Rough figures, taken from calculations and perturbed at random

| Formula | Case | Functional | Binding energy (positive if they attract) (between neutral defects) [eV] |
|---|---|---|---|
| wurtzite GaN | indium substituting for gallium beside a carbon atom occupying a gallium site | approximate HSE06 | 0.58 |